Properties predicted by machine learning (not first-principles results):

ML-r2SCAN predicts that In₂GaIrO₆ (C2) has a shear modulus of 70 GPa.

ML-r2SCAN gives ZnTe₃Rh₈Pb₃W₄ (P4/mmm) a shear modulus of 32.5 GPa.